Estimated by a model fitted to DFT

{"compound": "ZrO2", "system": "Al in interstitial configuration with charge +1, monoclinic", "method": "surrogate HSE06", "migration barrier [eV]": 2.49}
{"compound": "SiC", "space_group": "F-43m", "system": "diffusing As interstitials in charge state 0, 3C", "method": "ML-estimated r2SCAN", "diffusion barrier [eV]": 1.64}
{"compound": "Si", "space_group": "Fd-3m", "system": "In_Si with a neighbouring V_Si in the +1 charge state, diamond-cubic", "method": "surrogate r2SCAN", "migration energy [eV]": 2.32}
{"compound": "Al2O3", "system": "Sb_int(+3), corundum", "method": "ML-estimated r2SCAN", "migration barrier [eV]": 3.08}
{"compound": "C", "system": "diffusing Pd interstitials, q = +1, diamond-cubic", "method": "ML-predicted r2SCAN", "hopping barrier for long-range diffusion [eV]": 2.14}
{"compound": "HfO2", "system": "substitutional Fe on the Hf sublattice diffusing with a Hf vacancy in charge state -5, monoclinic", "method": "ML-r2SCAN", "migration barrier [eV]": 2.51}
{"compound": "zinc-blende BAs", "system": "Be_B bound to a nearest-neighbour B vacancy with charge -2", "method": "estimated r2SCAN", "migration barrier [eV]": 3.34}
{"compound": "In2O3", "system": "W_In–V_In complex, q = -2, bixbyite", "method": "ML-estimated r2SCAN", "activation energy for migration [eV]": 3.12}
{"compound": "BeO", "space_group": "P63mc", "system": "C migration by the vacancy mechanism, wurtzite, on O's site, paired with a vacancy of O, charge 0", "method": "estimated r2SCAN", "migration energy [eV]": 3.24}
{"compound": "Cu", "space_group": "Fm-3m", "system": "I_Cu bound to a nearest-neighbour Cu vacancy, fcc", "method": "ML-predicted r2SCAN", "diffusion barrier [eV]": 0.89}
{"compound": "TaC", "system": "Re_Ta–V_Ta complex, rock-salt", "method": "ML-predicted r2SCAN", "kinetic barrier to long-range diffusion [eV]": 4.85}
{"compound": "CdTe", "system": "+4 state of interstitial Ru atoms, zinc-blende", "method": "estimated r2SCAN", "diffusion barrier [eV]": 1.21}
{"compound": "GaN", "space_group": "P63mc", "system": "interstitial Cr diffusion, wurtzite, charge +4", "method": "estimated r2SCAN", "energy barrier for diffusion (excluding formation) [eV]": 1.87}
{"compound": "β-Ga2O3", "system": "Co interstitial in the 0 charge state", "method": "ML-predicted r2SCAN", "diffusion barrier [eV]": 0.06}
{"compound": "ZnSe", "system": "C_Zn + V_Zn complex in charge state 0, zinc-blende", "method": "ML-r2SCAN", "energy barrier for diffusion (excluding formation) [eV]": 2.3}
{"compound": "Cu2O", "space_group": "Pn-3m", "system": "interstitial I diffusion, cuprite, charge +1", "method": "surrogate r2SCAN", "kinetic barrier to long-range diffusion [eV]": 0.37}
{"compound": "SiO2", "space_group": "P3221", "system": "interstitial Br carrying total charge -1, α-quartz", "method": "ML-estimated r2SCAN", "migration barrier [eV]": 0.3}
{"compound": "GeO2", "system": "interstitial Ca atom carrying total charge +2, rutile", "method": "ML-estimated HSE06", "migration barrier [eV]": 0.4}
{"compound": "wurtzite AlN", "system": "0 state of Mn(i)", "method": "ML-predicted r2SCAN", "activation energy for migration [eV]": 1.09}
{"compound": "NiSi", "system": "Ge_Ni–V_Ni complex, orthorhombic", "method": "ML-estimated r2SCAN", "kinetic barrier to long-range diffusion [eV]": 2.39}
{"compound": "hafnon, HfSiO4", "system": "Sb(i) in the +5 charge state", "method": "ML-r2SCAN", "activation energy for migration [eV]": 1.89}
{"compound": "hcp Ru", "system": "C_Ru bound to a nearest-neighbour Ru vacancy", "method": "estimated r2SCAN", "rate-limiting migration barrier [eV]": 1.65}
{"compound": "CaF2", "system": "interstitial Hf carrying total charge 0, fluorite-type", "method": "ML-predicted r2SCAN", "kinetic barrier to long-range diffusion [eV]": 1.43}
{"compound": "GaSb", "space_group": "F-43m", "system": "diffusing Mn interstitials carrying total charge +1, zinc-blende", "method": "ML-predicted HSE06", "migration energy [eV]": 0.43}
{"compound": "La2O3", "system": "Pd(i)^+1, hexagonal", "method": "surrogate r2SCAN", "migration energy [eV]": 0.85}
{"compound": "TiO2", "space_group": "I41/amd", "system": "migration of interstitial palladium, anatase, charge 0", "method": "surrogate r2SCAN", "activation energy for migration [eV]": 0.87}